Estimates for ideal, clean interfaces

formula, functional, remark, result
film of monoclinic Ir₄Si₅(001) on rhombohedral PdCoO₂(0001), surrogate r²SCAN+rVV10, -, interface separation energy 5.17 J m⁻²
film of zinc-blende AlSb(110) on cubic GaN(100), surrogate r²SCAN+rVV10, -, interface separation energy 2.7 J m⁻²
film of bcc Li(100) on B20 PdGa(100), surrogate r²SCAN+rVV10, -, interface separation energy 2.04 J m⁻²
Rh(001)–TiAl-terminated Ti₃AlN(111) (antiperovskite structure) interface, surrogate r²SCAN+rVV10, "this method has passed no lab check, and failed one on pairs that react", work of interfacial separation per unit area 6.14 J m⁻²
film of cubic HfC(100) on tetragonal InBi(001), surrogate r²SCAN+rVV10, -, interface separation energy 0.71 J m⁻²
P6/mmm LaZn5(11-21) on I41/amd Sn(100), surrogate r²SCAN+rVV10, -, interface separation energy 1.71 J m⁻²
film of hexagonal Cd(101̄1) on orthorhombic LaRh(010), surrogate r²SCAN+rVV10, -, interface separation energy 1.77 J m⁻²
film of fluorite CaF₂(110) on orthorhombic KAuO₂(001), surrogate r²SCAN+rVV10, -, interface separation energy 0.25 J m⁻²
I4/mcm Pt3Ge(112) on Pnma SrRuO3(100), surrogate r²SCAN+rVV10, -, interface separation energy 2.59 J m⁻²
film of hexagonal Pt₂Si₃(101̄0) on cubic Fe(100), surrogate r²SCAN+rVV10, -, interface separation energy 3.93 J m⁻²
Fm-3m Pt(100) on I4/mmm TiGa3(001), surrogate r²SCAN+rVV10, -, interface separation energy 4.88 J m⁻²
R-3m B13C2(01-15) on P4/mmm CoPt(001), surrogate r²SCAN+rVV10, -, interface separation energy 4.46 J m⁻²
film of fcc Co(110) on rock-salt HoS(100), surrogate r²SCAN+rVV10, -, interface separation energy 2.15 J m⁻²
film of CsCl-type NdHg(111) on hexagonal HfB₂(101̄1), surrogate r²SCAN+rVV10, -, interface separation energy 2.46 J m⁻²
film of fcc Co(110) on Chevrel-phase Mo₃Te₄(101̄1), surrogate r²SCAN+rVV10, -, interface separation energy 1.64 J m⁻²
Zr(0001)–La₂SiO₅(1̄01) (X1 oxyorthosilicate structure) interface, surrogate r²SCAN+rVV10, this method failed a lab check: a work of adhesion's change between two substrates, work of interfacial separation per unit area 1.65 J m⁻²
film of perovskite NdRhO₃(100) on monoclinic LaTaO₄(001), surrogate r²SCAN+rVV10, -, interface separation energy 1.93 J m⁻²
film of cubic NbC(100) on fluorite-type PtIn₂(110), surrogate r²SCAN+rVV10, -, interface separation energy 1.43 J m⁻²
film of hexagonal PdTe(0001) on orthorhombic NbB(111), surrogate r²SCAN+rVV10, -, interface separation energy 3.37 J m⁻²
film of monoclinic CoGe(100) on α-SnWO₄(010), surrogate r²SCAN+rVV10, this method failed a lab check: work of separation, interface separation energy 1.08 J m⁻²
film of hexagonal SrIn₂P₂(101̄0) on tetragonal CuInSe₂(110), surrogate r²SCAN+rVV10, -, interface separation energy 0.53 J m⁻²
film of cubic Nb₃Sn(100) on cubic BaS(100), surrogate r²SCAN+rVV10, this method failed a lab check: work of separation, interface separation energy 1.05 J m⁻²
Fm-3m DyH2(111) on Pnma CuSbS2(001), surrogate r²SCAN+rVV10, this method failed a lab check: work of separation, interface separation energy 1.75 J m⁻²
film of cubic Ag₂O(110) on cubic SiGe(110), surrogate r²SCAN+rVV10, -, interface separation energy 2.72 J m⁻²
film of cubic CoGa(110) on chalcopyrite AgInTe₂(110), surrogate r²SCAN+rVV10, this method failed a lab check: work of separation, interface separation energy 1.12 J m⁻²
film of L12 CuAu₃(100) on fcc Th(100), surrogate r²SCAN+rVV10, -, interface separation energy 3.31 J m⁻²
I-43d Sc4C3(100) on I-42m Zr3GeO8(001), surrogate r²SCAN+rVV10, -, interface separation energy 2.52 J m⁻²
film of hexagonal NbB₂(101̄1) on cubic Mg₃NF₃(100), surrogate r²SCAN+rVV10, this method failed a lab check: work of separation, interface separation energy 1.09 J m⁻²
Fm-3m NdTe(100) on I4/mmm In(110), surrogate r²SCAN+rVV10, -, interface separation energy 0.95 J m⁻²
film of trigonal CaI₂(0001) on tetragonal AlInP₂(100) [zincblende (110)], surrogate r²SCAN+rVV10, -, interface separation energy 0.21 J m⁻²
Pm-3m Sc3InN(110) on Fm-3m Pb(110), surrogate r²SCAN+rVV10, -, interface separation energy 1.69 J m⁻²
film of orthorhombic CrB(021) on L12 CuAu₃(111), surrogate r²SCAN+rVV10, -, interface separation energy 3.82 J m⁻²